Machine-learning estimates for real and hypothetical materials (not simulated directly)

ML-r2SCAN+rVV10 predicts that monolayer h-BN on Ir(110) has a unrelaxed work of separation of 1.0 J/m².
ML-r2SCAN+rVV10 with HSE06 band edges predicts that the I4/mmm MoSi2(001)/Cmcm La3TaO7(001) interface (remark: this method failed a lab check) has an electron barrier of 1.6 eV.
ML-r2SCAN+rVV10 with HSE06 band edges predicts that monolayer HfSe2 on Ni(111) (remark: this method failed a lab check) has an electron barrier of 0.2 eV.
ML-HSE06 gives a Li(Cd) center in orthorhombic Cd2ZnSe2S (Cmc21) (remark: further charges may be stable) a transition level above valence band (0/-1) of 0.1 eV.
ML-r2SCAN+rVV10 predicts that a-SiO2-Y2O3-P2O5 (molar ratio 78.8:15.2:6.1) (remark: a learned potential made the glass) has a density of 3.0 g/cm³.
ML-HSE06 gives tetragonal Zn6MoO8 (I4/mmm) an estimated band gap of 1.2 eV.
ML-r²SCAN gives RuCo on amorphous HfO2 (remark: a learned potential made the glass) a unrelaxed work of separation of 2.1 J/m².
ML-r2SCAN+rVV10 with HSE06 band edges predicts that CeO2(111) covered by Ni(111) has an electron barrier of 0.8 eV.
ML-r²SCAN gives cubic Ba2GdPaO6 (Fm-3m) a hole mass of 1.3 m_e.
ML-r2SCAN+rVV10 gives the (10-12) surface of BaCaAg2Sb2 (P-3m1) a work function of 3.4 eV.
ML-r²SCAN gives the (100) surface of Y2ZrIn8 (P4/mmm) a surface energy of 0.9 J/m2.
ML-HSE06 + spin-orbit coupling gives Si0.03125Ge0.96875/Si0.375Ge0.625 on GaAs(110) (remark: this method failed a lab check) an electron barrier from the first layer into the second of -0.1 eV.